Properties predicted by machine learning for real and hypothetical materials (not simulated directly).

When GaAsO3 (Cm) is calculated with ML-DFT-r2SCAN, the electronic permittivity by r2SCAN is 3.74.
We ran ML-DFT-HSE06 on Sn₂P₂Te₆ (R3̄) and found that its electronic permittivity is 15.0.
When Sr₆AlN₅ (Cmcm) is calculated with ML-r²SCAN and HSE06, the electronic permittivity is 5.19.
We ran ML-DFT-HSE06 on Ba₉Hf₃Zr₂B₆O₂₈ (R3̄) and found that its electronic permittivity is 3.43.